Estimates for ideal, clean interfaces

Fm-3m Pd(110) on I4/mcm Fe2B(101) was studied in ML-r2SCAN+rVV10, where its work of separation W_sep equals 3.7 J/m².
Within ML-r2SCAN+rVV10, fcc Au(111) on a cubic ScAl3(100) substrate is found to have a work of separation W_sep of 3 J/m².
Within ML-r2SCAN+rVV10, Pm-3m YAg(110) on Fm-3m Rh(111) is found to have a work of separation W_sep of 3.9 J/m².
Within ML-r2SCAN+rVV10, CrB-type NiB(010) on a hexagonal Na3P(10-10) substrate (remark: this method failed a lab check: work of separation) is found to have a work of separation W_sep of 0.9 J/m².
antifluorite Ir2P(110) on a tetragonal Ni2B(211) substrate was studied in ML-r2SCAN+rVV10, where its work of separation W_sep equals 3.9 J/m².
Within ML-r2SCAN+rVV10, tetragonal PrSF(001) on a rhombohedral KLaS2(10-14) substrate is found to have a work of separation W_sep of 0.5 J/m².
Within ML-r2SCAN+rVV10, P4/nmm LiOH(001) on P63mc GaN(10-10) is found to have a work of separation W_sep of 0.8 J/m².
Within ML-r2SCAN+rVV10, hexagonal Hf(10-11) on an orthorhombic Cu2GeTe3(121) substrate is found to have a work of separation W_sep of 2.9 J/m².
RuAl(110)/rock salt-structured CaO(001) was studied in ML-r2SCAN+rVV10 (remark: this method failed a lab check: a work of adhesion's change between two substrates), where its work of separation W_sep equals 1.1 J/m².
Within ML-r2SCAN+rVV10, orthorhombic V6Si5(011) on a cubic Cu3Au(110) substrate is found to have a work of separation W_sep of 3 J/m².
Within ML-r2SCAN+rVV10, P42/mnm TiO2(110) on F-43m ZrCoBi(110) is found to have a work of separation W_sep of 2 J/m².
bcc K(110) on a tetragonal ZnSnAs2(110) substrate was studied in ML-r2SCAN+rVV10 (remark: this method failed a lab check: work of separation), where its work of separation W_sep equals 1.3 J/m².
monoclinic Co2Al9(101) on a rhombohedral Ba2BiSbO6(10-11) substrate was studied in ML-r2SCAN+rVV10 (remark: this method failed a lab check: work of separation), where its work of separation W_sep equals 2.1 J/m².
Within ML-r2SCAN+rVV10, hexagonal NbB2(10-11) on a rutile IrO2(110) substrate is found to have a work of separation W_sep of 3 J/m².
rhombohedral ScCl3(0001) on a palmierite-type Ba3P2O8(0001) substrate was studied in ML-r2SCAN+rVV10, where its work of separation W_sep equals 0.2 J/m².
cubic Mo3Si(100) on a ferroelectric orthorhombic ZrO2(110) substrate was studied in ML-r2SCAN+rVV10 (remark: this method failed a lab check: work of separation), where its work of separation W_sep equals 2.4 J/m².